# Properties predicted by machine learning for known or invented materials

Formula; Symmetry; Case; Functional; Remark; Result
CaAl₂ deposited on ZnTe (001); -; -; ML-r2SCAN with HSE06 band edges; this method failed a lab check; n-SBH 0.66 eV
Sb deposited on O-terminated diamond (111); -; -; ML-r2SCAN with HSE06 band edges; this method failed a lab check; n-SBH 4.07 eV
Sc₃FeO (scandium iron oxide); Pnma; -; ML-DFT-HSE06; -; estimated bandgap 0.00 eV
CaMo₂O₄ (calcium molybdenum oxide); Fd-3m; (100) surface plane; ML-r2SCAN+U+rVV10; -; surface energy γ 1.59 J/m²
PdPtS₄ (palladium platinum sulfide); P4mm; -; ML-DFT-r2SCAN; -; ρ(300 K) 39.9 uOhm cm
intermetallic TaAuSc₂; P4/mmm; -; ML-DFT-r2SCAN; -; estimated bandgap 0.00 eV
Rb₇YAg₃I₄Cl₉; P-1; -; ML-DFT-HSE06; -; estimated bandgap 4.28 eV
PbZrO3/KTaO3 on NdScO3(001); -; -; an ML model of a dielectric-dependent hybrid + SOC; this method failed a lab check; valence band offset E_v(PbZrO₃) − E_v(KTaO₃) 0.93 eV
Sc (0001)/monolayer WSe₂ junction; -; -; ML-r2SCAN+rVV10 with HSE06 band edges; this method failed a lab check; n-SBH 0.69 eV
NaLaP₂S₆; P-1; -; ML-DFT-r2SCAN; -; effective mass of electrons 2.47 m0
Ni (111)/MoC (10−10); -; -; ML-r2SCAN+rVV10; this method failed a lab check; interface separation energy 4.92 J/m²
Cu₃Be on top of amorphous HfSiO₄; -; -; ML-DFT-r2SCAN; a learned potential made the glass; work per unit area to separate the interface without relaxation 1.08 J/m²